These calculated values have been blurred a little, so none is exact

Compound  Symmetry  System  Theory  Remark  Result
monoclinic hafnia  P21/c  complex formed by substitutional nitrogen on the oxygen site and substitutional aluminum on the hafnium site  approximate hybrid DFT (HSE06)  Al_Hf–N_O(+4) has rearranged away from the named sites  E_bind for Al_Hf^0 + N_O^4+ ⇌ (Al_Hf–N_O)^4+ (energy cost of separating the pair) 3.41 eV
HfSiO4  I41/amd  B on Si's site next to Ti on Hf's site  approximate hybrid DFT (HSE06)  -  E_bind for neutral defects (energy cost of separating the pair) 0.41 eV
4H-silicon carbide  -  complex formed by substitutional boron on the carbon site and substitutional boron on the carbon site  approximate hybrid DFT (HSE06)  -  E_bind for neutral defects (energy cost of separating the pair) 0.75 eV
wurtzite gallium(III) nitride  P63mc  complex formed by substitutional zinc on the gallium site and substitutional sulfur on the nitrogen site  approximate hybrid DFT (HSE06)  -  E_bind for EF at the CBM (energy cost of separating the pair) 0.9 eV
Si2N2O  Cmc21  C on N's site next to O on N's site  approximate hybrid DFT (HSE06)  -  E_bind for C_N^- + O_N^- ⇌ (C_N–O_N)^2- (energy cost of separating the pair) 0.09 eV